Estimates, from a fitted model

For each compound: ML-estimated volume modulus [GPa]; ML-estimated Debye temperature [K]
BaSr₃Os₃Br₂O₁₅, 48, 248
Ba₁.₇₂Tl₀.₈₃Te₁.₄Se₀.₆, 28, 149
NiB₂, 240, 743
MgH, 43, 564
P63/mmc BiAu3, 110, 137
cubic Nb₀.₇₂Ti₀.₂₈FeSb (F4̄3m, No. 216), 150, 376
AsCl₅, 7.6, 149
C2/m TbGdO3, 140, 391
Cr₁.₇₁In₀.₂₇Se₃, 66, 261
Rb5NaSe4Cl2O12, 23, 224
monoclinic Ti₀.₂₈Ir₀.₇₂O₂ (P2₁/c, No. 14), 280, 481
Ti₃AgO₄, 170, 498
BMnO₃, 150, 631
cubic GeC (F4̄3m, No. 216), 200, 754
OsPb₂, 100, 163
La7Te3, 47, 185
CoRuP, 220, 399
cubic CeNi₄Sb₁₂ (Im3̄, No. 204), 90, 266
Ti₂Be₆Ge₃O₁₆, 150, 743
NdNi₁₉BC₆, 210, 403
MnYb₂O₄, 140, 373
Ba₂.₁Sr₀.₉MoNbO₈.₅, 72, 340
SmF₂, 79, 317
NaAl₂(OH)₆Cl, 38, 463
MnSP, 78, 478
GeCd2, 59, 231
Cs₂Na₃HoCl₈, 19, 195
SnCSe₂, 25, 173
NaP₃O₈, 35, 422
Sc₂In₂Co, 90, 301
Rh2C3, 250, 540
MnSiSb, 75, 347